Machine-learning estimates for real and hypothetical materials

ZrAl6Zn2Cu4 [I-4] was studied in ML-DFT-r2SCAN, where its bulk modulus equals 118 GPa.
CsNiPd2S4U [#1] was studied in ML-r²SCAN+rVV10, where its bulk modulus equals 41.1 GPa.